Surrogate-model predictions

With ML-estimated r2SCAN+rVV10, we obtain for monoclinic HfTe3(001) on top of cubic Yb(110) a work of separation per unit area of 1.61 J m-2.
Calculations on tetragonal MoSi2(101) on top of rhombohedral Ni3C(01-12) with ML-estimated r2SCAN+rVV10 yield a work of separation per unit area of 4.28 J m-2.
Calculations on the Pt(111)–N-terminated tungsten carbide-structured TaN(10−12) interface with ML-estimated r2SCAN+rVV10 (remark: this method has passed no lab check, and failed one on pairs that react) yield an interface separation energy of 2.54 J m-2.
Calculations on trigonal SnS2(0001) on top of tetragonal PbF4(001) with ML-estimated r2SCAN+rVV10 yield a work of separation per unit area of 0.25 J m-2.
With ML-estimated r2SCAN+rVV10, we obtain for tetragonal CaMoO4(001) on top of Ruddlesden-Popper Ca3Ti2O7(100) a work of separation per unit area of 1.25 J m-2.
With ML-estimated r2SCAN+rVV10, we obtain for cubic LuMg(111) on top of rhombohedral Ga2O3(10-11) (remark: this method failed a lab check: work of separation) a work of separation per unit area of 3.95 J m-2.
Calculations on trigonal MgI2(0001) on top of tetragonal KN3(100) with ML-estimated r2SCAN+rVV10 yield a work of separation per unit area of 0.19 J m-2.
With ML-estimated r2SCAN+rVV10, we obtain for cubic CuI(110) on top of tetragonal MgH2(101) a work of separation per unit area of 0.52 J m-2.
Calculations on hexagonal Re(10-10) on top of tetragonal PbTiO3(100) with ML-estimated r2SCAN+rVV10 (remark: this method failed a lab check: work of separation) yield a work of separation per unit area of 1.95 J m-2.
Calculations on Pm-3n W(100) on P4/nmm ZrSiSe(001) with ML-estimated r2SCAN+rVV10 yield a work of separation per unit area of 2.17 J m-2.
With ML-estimated r2SCAN+rVV10, we obtain for P63/mmc Ru(10-11) on Fm-3m Mg2Si(110) (remark: this method failed a lab check: work of separation) a work of separation per unit area of 3.43 J m-2.
With ML-estimated r2SCAN+rVV10, we obtain for trigonal ZrSe2(0001) on top of cubic PbS(111) a work of separation per unit area of 0.29 J m-2.